These calculated values have been blurred a little, so none is exact

* ferroelectric orthorhombic HfO2, N substituting for O next to N in place of one O atom: approximate HSE06 (remark: N_O–N_O(+4) may not be converged) ε(+4/+3) measured down from the conduction band edge 4.88 eV
* β-Ga2O3, gallium vacancy beside fluorine on the oxygen site: approximate HSE06 E_C − ε(+1/0) 3.24 eV
* c-BN, single B vacancy immediately neighbouring Mg occupying one B site: approximate HSE06 (remark: Mg_B–v_B(-4) may not be converged; Mg_B–v_B can rearrange into a lower defect) distance of the -3/-4 level below the conduction band 0.51 eV
* diamond cubic Si, nearest-neighbour pair of the Bi_Si substitutional defect and a vacant Si site: approximate HSE06 (remark: at or just beyond a band edge in HSE06) distance of the -1/-2 level below the conduction band -0.22 eV
* 3C-GaP, first-neighbour pair formed by the V_P defect and a single H interstitial: approximate HSE06 (remark: v_P–H_i(-2) can rearrange into a lower defect; v_P–H_i can rearrange into a lower defect) depth of the -1/-2 level below the CBM 1.01 eV
* monoclinic ZrO2 (space group P21/c), tantalum replacing a zirconium atom next to an extra, interstitial hydrogen atom: approximate HSE06 ε(0/-1) measured down from the conduction band edge 0.29 eV
* rutile SnO2, Sb_Sn-Zn_Sn complex: approximate HSE06 charge transition level (+1/0) below the conduction band minimum 2.58 eV
* α-Al2O3, first-neighbour pair formed by the C_Al substitutional defect and C substituting for Al: approximate HSE06 (remark: the host may rearrange around C_Al–C_Al(0); C_Al–C_Al(0) may not be converged) transition level below conduction band (0/-2) 2.89 eV